W (100)/1L-ZrS3 by ML-r2SCAN+rVV10 with HSE06 band edges (remark: this method failed a lab check) => n-type Schottky barrier height -0.05 eV
Mo (110)/1L-MoSSe (Se side down) by ML-r2SCAN+rVV10 with HSE06 band edges (remark: this method failed a lab check) => n-type Schottky barrier height 0.88 eV
NiSi2 (111)/1L-PtTe2 by ML-r2SCAN+rVV10 with HSE06 band edges (remark: this method failed a lab check) => n-type Schottky barrier height 0.81 eV
Ag (110)/1L-arsenene by ML-r2SCAN+rVV10 with HSE06 band edges (remark: this method failed a lab check) => n-type Schottky barrier height 0.50 eV